barium yttrium sulfide (Ba2Y2S5) (#139) was studied in ML-r2SCAN (remark: without LO-TO splitting), where its highest Γ-point phonon frequency equals 360 cm^-1.
thallium nickel fluoride (Tl2Ni3F8) (#12) was studied in ML-r2SCAN+U (remark: without LO-TO splitting), where its highest Γ-point phonon frequency equals 443 cm^-1.
SnWMoO8 (P3m1) was studied in ML-r2SCAN+rVV10 (remark: without LO-TO splitting), where its highest Γ-point phonon frequency equals 1023 cm^-1.
Within ML-r2SCAN, Y4Ag3HSeS6 (#109) (remark: without LO-TO splitting) is found to have a highest Γ-point phonon frequency of 849 cm^-1.
Within ML-r2SCAN+rVV10, Te7As7PSI8 (#12) (remark: without LO-TO splitting) is found to have a highest Γ-point phonon frequency of 395 cm^-1.
SbAs7S6 (#6) was studied in ML-r2SCANh (remark: without LO-TO splitting), where its highest Γ-point phonon frequency equals 381 cm^-1.
Within ML-r2SCAN+rVV10, PdN2Se2 (C2/m) (remark: without LO-TO splitting) is found to have a highest Γ-point phonon frequency of 2430 cm^-1.
Within ML-r2SCAN+U, Zr(SiO3)2 (#14) (remark: without LO-TO splitting) is found to have a highest Γ-point phonon frequency of 1141 cm^-1.